SrSi–c-BN(110) interface by ML-DFT-r2SCAN -> interface energy 2.99 J/m²
LaPb3 on AlN(0001) by ML-DFT-r2SCAN -> interface energy 1.30 J/m²
WNi4 on Ge(110) by ML-DFT-r2SCAN -> interface energy 0.49 J/m²
NbB–InGaP2(001) interface by ML-DFT-r2SCAN -> interface energy 1.04 J/m²
V–InGaP2(110) interface by ML-DFT-r2SCAN -> interface energy -0.37 J/m²
LaH2–4H-SiC(000-1) interface by ML-DFT-r2SCAN -> interface energy 1.57 J/m²
Zr2Co–α-Ga2O3(11-20) interface by ML-DFT-r2SCAN -> interface energy -5.10 J/m²
PdIn–Cd2SeTe(110) interface by ML-DFT-r2SCAN -> interface energy 0.69 J/m²
YNi5–In2AsP(110) interface by ML-DFT-r2SCAN -> interface energy -0.16 J/m²
W5Si3–Si(100) interface, with segregated Pt by ML-DFT-r2SCAN -> interface energy 1.10 J/m²
Sc3CoC4 on AlN(000-1) by ML-DFT-r2SCAN -> interface energy 1.71 J/m²
Ag3In–Si(100) interface, with segregated Zr by ML-DFT-r2SCAN -> interface energy 0.67 J/m²
Ni2In3–GaP(100) interface by ML-DFT-r2SCAN -> interface energy 0.96 J/m²
Cr–AlN(10-10) interface by ML-DFT-r2SCAN -> interface energy 3.35 J/m²
Nb3Sn–Si(100) interface, with segregated Bi by ML-DFT-r2SCAN -> interface energy 0.80 J/m²
ErH2–GaN(000-1) interface by ML-DFT-r2SCAN -> interface energy 0.59 J/m²
Ti2Ga on α-Ga2O3(11-20) by ML-DFT-r2SCAN -> interface energy -2.75 J/m²
CaBi2 on SiGe(001) by ML-DFT-r2SCAN -> interface energy 0.21 J/m²
HfNi2Si2–c-BN(110) interface by ML-DFT-r2SCAN -> interface energy 3.39 J/m²
Er3Si5–H-terminated diamond(110) interface by ML-DFT-r2SCAN -> interface energy 0.35 J/m²
Os on CdZnTe2(110) by ML-DFT-r2SCAN -> interface energy 2.10 J/m²
GdSi2–SiGe(100) interface by ML-DFT-r2SCAN -> interface energy 0.49 J/m²
PtBi–diamond(100) interface by ML-DFT-r2SCAN -> interface energy 4.48 J/m²
ScCo–Si(111) interface, with segregated P by ML-DFT-r2SCAN -> interface energy -0.45 J/m²